Rough figures, taken from calculations and perturbed at random.

As for the InAs0.75P0.125Sb0.125/Al0.25Ga0.75As0.25Sb0.75 heterojunction on a (110) GaAs0.25Sb0.75 substrate, the conduction band offset ΔE_c (positive if lower in the first layer) with approximate HSE06 + SOC comes out at 0.8 eV.
Q: What is the approximate HSE06 + SOC conduction band offset ΔE_c (positive if lower in the first layer) for the ZnS0.5Te0.5/MgSe heterojunction on a (001) Zn0.625Cd0.375Se substrate? A: 0.1 eV.
System: β-In0.25Ga1.75O3/β-Al0.75In0.25GaO3 on β-Ga2O3(−201); functional: approximate dielectric-dependent hybrid + SOC; conduction band offset ΔE_c (positive if lower in the first layer): about 0.4 eV.
[approximate HSE06 + SOC] The conduction band offset ΔE_c (positive if lower in the first layer) for the InAs/In0.8125Al0.1875As0.6875P0.3125 heterojunction on a (001) InAs substrate is 0.43 eV.
The approximate dielectric-dependent hybrid + SOC conduction band offset ΔE_c (positive if lower in the first layer) for the BaTi0.25Ge0.75O3/Y0.5Bi0.5Al0.5Sc0.5O3 heterojunction on a (001) Y0.5Bi0.5Al0.5Sc0.5O3 substrate (remark: this method failed a lab check: barrier for electrons) is 1.65 eV.
Checked the approximate HSE06 + SOC conduction band offset ΔE_c (positive if lower in the first layer) for the Al0.8125Ga0.1875Sb/AlAs0.3125Sb0.6875 heterojunction on a (001) InAs substrate and got -0.19 eV.
In approximate HSE06 + SOC, the conduction band offset ΔE_c (positive if lower in the first layer) associated with the GaN/Al0.25Ga0.75N heterojunction on a (10−10) In0.125Al0.875N substrate is 0.2 eV.
According to approximate HSE06 + SOC, the conduction band offset ΔE_c (positive if lower in the first layer) for the Al0.125Ga0.875As0.5P0.5/Al0.3125Ga0.6875As heterojunction on a (001) GaAs substrate equals about 0.0 eV.
